Estimated by a model fitted to DFT

At the ML-estimated DFT-HSE06 level, the complex formed by a substitutional cadmium impurity at the gallium site and interstitial copper in α-gallium nitride (remark: shallow levels aren't counted) shows a transition level above valence band (+1/0) of 1.15 eV.

According to estimated DFT-HSE06, the complex formed by a substitutional lanthanum impurity at the zirconium site and the oxygen self-interstitial in HZO (HfZrO4) (space group #7) (compositionally ordered alloy) (remark: shallow levels aren't counted) has a transition level above valence band (+2/+1) of 0.65 eV.

At the ML-estimated DFT-HSE06 level, the complex formed by a substitutional carbon impurity at the phosphorus site and a substitutional hafnium impurity at the indium site in zinc-blende indium phosphide shows a binding energy (positive if they attract) (Fermi level at the valence band's top) of 0.42 eV.

At the ML-predicted DFT-r2SCAN level, niobium hopping between interstitial positions in silicon (Si) (space group #227) (diamond-cubic, singly positive) shows a migration barrier of 2.02 eV.

At the estimated DFT-HSE06 level, C on O's site next to Mg on Ge's site in alpha-quartz GeO2 (space group P3121) shows a binding energy (positive if they attract) (between neutral defects) of 3.69 eV.

According to ML-estimated DFT-HSE06, the complex formed by a substitutional strontium impurity at the zinc site and interstitial nitrogen in zinc-blende ZnTe has a binding energy (positive if they attract) (Fermi level at the conduction band's bottom) of 0.2 eV.

At the ML-estimated DFT-HSE06 level, iron hopping between interstitial positions in hafnium oxide (HfO2) (space group #29) (polar orthorhombic, net charge 0) shows a migration barrier of 1.81 eV.

At the ML-DFT-HSE06 level, the complex formed by a substitutional nitrogen impurity at the arsenic site and a substitutional zinc impurity at the boron site in cubic boron arsenide (space group #216) (remark: shallow levels aren't counted) shows a transition level above valence band (+1/-1) of 0.1 eV.